These calculated values have been blurred a little, so none is exact

Formula & Symmetry & Case & Functional & Result \\
\hline
α-quartz SiO$_2$ & #154 & Mg on the Si site neighboring Ga on the Si site & approximate HSE06 & complex binding energy (($\mathrm{Ga_{Si}}$-$\mathrm{Mg_{Si}}$) (q = -2) formed from $\mathrm{Ga_{Si}}$ (q = -1) + $\mathrm{Mg_{Si}}$ (q = -1), positive means attraction) -0.21 eV \\
HfO$_2$ & #29 & H at an interstitial site neighboring Ta on the Hf site & approximate HSE06 & complex binding energy (Fermi level at the host's own trapped hole's level, positive means attraction) -0.16 eV \\
monoclinic ZrO2 & P21/c & Cl on O's site next to F on O's site & approximate HSE06 & complex binding energy (($\mathrm{Cl_{O}}$-$\mathrm{F_{O}}$) (q = +1) formed from $\mathrm{Cl_{O}}$ (q = 0) + $\mathrm{F_{O}}$ (q = +1), positive means attraction) -0.09 eV \\
4H-SiC & #186 & H at an interstitial site neighboring a C-on-Si antisite & approximate HSE06 & complex binding energy (E$_F$ = E$_v$ + E$_g$/2, positive means attraction) 1.35 eV \\